# Surrogate-model predictions for known or invented materials (not calculations)

| compound | theory | remark | Φ$_{Bn}$ [eV] |
|---|---|---|---|
| film of α-W(111) on tetragonal Sr$_{2}$TiO$_{4}$(110) | ML-r2SCAN+rVV10 with HSE06 band edges | this method failed a lab check | 0.11 |
| film of rutile IrO$_{2}$(100) on cubic PbTe(100) | ML-r2SCAN+rVV10 with HSE06 band edges | this method failed a lab check | 0.05 |
| P63/mmc AuSn(0001) on Ibam SiSe2(100), fit 2 | ML-r2SCAN+rVV10 with HSE06 band edges | this method failed a lab check | 0.50 |
| film of hexagonal Ru(10-10) on trigonal CuScS$_{2}$(11-20) | ML-r2SCAN+rVV10 with HSE06 band edges | this method failed a lab check | 0.68 |
| film of cubic Ni$_{3}$Ge(110) on monoclinic Ag$_{2}$SiS$_{3}$(001) | ML-r2SCAN+rVV10 with HSE06 band edges | this method failed a lab check | 1.11 |
| P-6m2 WC(10-11) on I-4 ZnAl2Se4(001) | ML-r2SCAN+rVV10 with HSE06 band edges | this method failed a lab check | 1.41 |
| film of cubic HfRu(100) on cubic CaO(100) | ML-r2SCAN+rVV10 with HSE06 band edges | this method failed a lab check | 1.46 |
| film of cubic AcH$_{2}$(110) on trigonal GeO$_{2}$(10-11) | ML-r2SCAN+rVV10 with HSE06 band edges | this method failed a lab check | 0.22 |
| film of face-centered cubic Ag(100) on tetragonal SnO$_{2}$(100) | ML-r2SCAN+rVV10 with HSE06 band edges | this method failed a lab check | -0.38 |
| film of rock-salt PaN(100) on fluorite-type HgF$_{2}$(110) | ML-r2SCAN+rVV10 with HSE06 band edges | this method failed a lab check | -0.21 |
| film of fcc Pt(110) on cubic AlP(111)A | ML-r2SCAN+rVV10 with HSE06 band edges | this method failed a lab check | 0.96 |
| film of tetragonal ZrH$_{2}$(101) on SiO$_{2}$(001) (I-42d) | ML-r2SCAN+rVV10 with HSE06 band edges | this method failed a lab check | 2.94 |
| P63/mmc Ti(10-10) on R-3m RbDyS2(0001) | ML-r2SCAN+rVV10 with HSE06 band edges | this method failed a lab check; 4f levels left out | 2.90 |
| film of pyrite-type PdAs$_{2}$(111) on monazite-type LaVO$_{4}$(001) | ML-r2SCAN+rVV10 with HSE06 band edges | this method failed a lab check | 0.97 |
| film of orthorhombic HfSi(210) on cubic CdTe(100) | ML-r2SCAN+rVV10 with HSE06 band edges | this method failed a lab check | 0.51 |
| film of hexagonal Pt$_{2}$B(0001) on cubic SiC$_{2}$N$_{4}$(100) | ML-r2SCAN+rVV10 with HSE06 band edges | this method failed a lab check | 3.61 |
| film of MAX-phase Ti$_{2}$GaN(0001) on α-BaCu$_{2}$S$_{2}$(001) | ML-r2SCAN+rVV10 with HSE06 band edges | this method failed a lab check | 1.18 |
| Pnma HfSi(210) on I41/amd ZrSiO4(110) | ML-r2SCAN+rVV10 with HSE06 band edges | this method failed a lab check | 1.56 |
| P6/mmm LaZn5(10-10) on P42/nmc ZrO2(001) | ML-r2SCAN+rVV10 with HSE06 band edges | this method failed a lab check | 0.82 |
| P63/mmc Co(10-11) on Imma Zn2SnO4(011) [spinel (111)], fit 2 | ML-r2SCAN+rVV10 with HSE06 band edges | this method failed a lab check | 0.17 |
| film of L12 ScRh$_{3}$(110) on hexagonal BN(0001) | ML-r2SCAN+rVV10 with HSE06 band edges | this method failed a lab check | 2.24 |
| film of D03 LaMg$_{3}$(110) on orthorhombic GeSe(100) | ML-r2SCAN+rVV10 with HSE06 band edges | this method failed a lab check | 0.40 |
| film of hexagonal WN(10-10) on orthorhombic TlAgTe(001) | ML-r2SCAN+rVV10 with HSE06 band edges | this method failed a lab check | 0.66 |
| film of monoclinic TaSb$_{2}$(001) on orthorhombic SiSe$_{2}$(010) | ML-r2SCAN+rVV10 with HSE06 band edges | this method failed a lab check | 0.84 |